Surrogate-model predictions

ML-estimated HSE06 run on 2H-tungsten(IV) sulfide [P6_3/mmc, hexagonal], complex of a Si dopant on a S site and a Sn dopant on a W site (remark: shallow levels aren't counted) finished: ε(0/−1) − Ev = 0.33 eV
estimated HSE06 run on wurtzite ZnO [P63mc], Cu on Zn's site next to interstitial Cl (remark: shallow levels aren't counted) finished: ε(+1/0) − Ev = 1.84 eV
surrogate HSE06 run on cubic calcium difluoride, complex of a Ga dopant on a Ca site and a Mg dopant on a Ca site (remark: shallow levels aren't counted) finished: ε(+2/+1) − Ev = 0.66 eV
ML-predicted HSE06 run on ZrSiO4 (zirconium(IV) silicate) [I4_1/amd, tetragonal], complex of a Lu dopant on a Zr site and a vacancy on the Si sublattice (remark: shallow levels aren't counted) finished: ε(+1/0) − Ev = 0.43 eV
estimated HSE06 run on zinc-blende SiGe [F-43m], Au on Ge's site next to In on Si's site, an ordered alloy (remark: shallow levels aren't counted) finished: ε(−1/−2) − Ev = 0.76 eV
ML-predicted HSE06 run on monoclinic hafnium(IV) oxide, complex of a Hf-on-O antisite defect and a vacancy on the Hf sublattice (remark: shallow levels aren't counted) finished: ε(0/−2) − Ev = 3.79 eV
surrogate HSE06 run on Si (elemental silicon), complex of a substitutional Se atom and vanadium in an interstitial position (remark: shallow levels aren't counted) finished: ε(+1/0) − Ev = 0.97 eV
ML-estimated HSE06 run on GaAs (gallium monoarsenide), complex of a C dopant on a Ga site and a Cu dopant on a Ga site (remark: shallow levels aren't counted) finished: ε(0/−1) − Ev = 0.29 eV
surrogate HSE06 run on beta-Ga2O3 [C2/m], C on Ga's site next to interstitial Li (remark: shallow levels aren't counted) finished: ε(+3/+2) − Ev = 0.08 eV
ML-HSE06 run on argutite (germanium(IV) oxide), complex of a Si dopant on an O site and Li in an interstitial position (remark: shallow levels aren't counted) finished: ε(+7/+5) − Ev = 0.72 eV
ML-HSE06 run on Ge (germanium), complex of N in an interstitial position and O in an interstitial position (remark: shallow levels aren't counted) finished: ε(+1/0) − Ev = 0.61 eV
ML-estimated HSE06 run on 4H-carborundum, complex of a Si-on-C antisite defect and a vacancy on the C sublattice (remark: shallow levels aren't counted) finished: ε(−1/−2) − Ev = 2.74 eV